an ML model of a learned potential predicts that glassy Si<sub>17</sub>Sb<sub>8</sub>As<sub>7</sub>Te<sub>68</sub> has a ρ of 5.0 g/cm3. an ML model of a learned potential predicts that amorphous Si46Al43Sc11 oxide has a ρ of 2.6 g/cm3. an ML model of a learned potential gives glassy Sb<sub>34</sub>Ge<sub>6</sub>Te<sub>60</sub> a ρ of 5.9 g/cm3. an ML model of a learned potential predicts that glassy Se<sub>34</sub>S<sub>66</sub> has a ρ of 2.7 g/cm3. an ML model of a learned potential gives glassy Si29.1Ta4.4O61.2N5.3 a ρ of 2.9 g/cm3. an ML model of a learned potential predicts that amorphous As29Ge22Ga12S26Sb11 has a ρ of 4.5 g/cm3. an ML model of a learned potential gives glassy Si<sub>0.71</sub>Mg<sub>0.19</sub>Ta<sub>0.1</sub>O<sub>1.399</sub>N<sub>0.307</sub> a ρ of 3.2 g/cm3. an ML model of a learned potential gives glassy Sb<sub>36</sub>Si<sub>14</sub>S<sub>50</sub> a ρ of 3.5 g/cm3. an ML model of a learned potential predicts that glassy Ge<sub>16</sub>Ga<sub>18</sub>Te<sub>39</sub>Se<sub>27</sub> has a ρ of 5.0 g/cm3. an ML model of a learned potential gives glassy Si<sub>0.67</sub>Al<sub>0.23</sub>La<sub>0.1</sub>O<sub>1.055</sub>N<sub>0.52</sub> a ρ of 3.2 g/cm3. an ML model of a learned potential predicts that amorphous Si12Ga11Se77 has a ρ of 3.9 g/cm3. an ML model of a learned potential gives glassy Ge<sub>33</sub>Te<sub>61</sub>Se<sub>6</sub> a ρ of 5.2 g/cm3. an ML model of a learned potential gives amorphous Sr60La23Si17 oxide a ρ of 4.6 g/cm3. an ML model of a learned potential gives amorphous Sr50Si28Al22 oxynitride with 27% N a ρ of 3.8 g/cm3. an ML model of a learned potential gives glassy 86.4SiO<sub>2</sub>–8Y<sub>2</sub>O<sub>3</sub>–5.7Ta<sub>2</sub>O<sub>5</sub> (mol%) a ρ of 3.1 g/cm3. an ML model of a learned potential predicts that glassy Ge<sub>40</sub>Ga<sub>16</sub>Se<sub>31</sub>S<sub>13</sub> has a ρ of 4.5 g/cm3. an ML model of a learned potential gives glassy Si<sub>0.74</sub>La<sub>0.26</sub>O<sub>1.454</sub>N<sub>0.277</sub> a ρ of 3.6 g/cm3. an ML model of a learned potential predicts that glassy 64.5SiO<sub>2</sub>–27Al<sub>2</sub>O<sub>3</sub>–4.6Y<sub>2</sub>O<sub>3</sub>–3.9SrO (mol%) has a ρ of 2.7 g/cm3. an ML model of a learned potential gives glassy As<sub>29</sub>Ga<sub>8</sub>Si<sub>6</sub>Te<sub>57</sub> a ρ of 5.1 g/cm3. an ML model of a learned potential predicts that glassy Sb<sub>29</sub>As<sub>71</sub> has a ρ of 5.3 g/cm3. an ML model of a learned potential gives amorphous Ga52Si15S16Te17 a ρ of 4.4 g/cm3. an ML model of a learned potential gives glassy Si<sub>52</sub>Sb<sub>21</sub>S<sub>23</sub>Se<sub>4</sub> a ρ of 3.6 g/cm3. an ML model of a learned potential predicts that glassy Si<sub>15</sub>As<sub>23</sub>S<sub>38</sub>Se<sub>24</sub> has a ρ of 2.9 g/cm3. an ML model of a learned potential predicts that glassy 65.8MgO–20.8Al<sub>2</sub>O<sub>3</sub>–13.4Sc<sub>2</sub>O<sub>3</sub> (mol%) has a ρ of 3.2 g/cm3.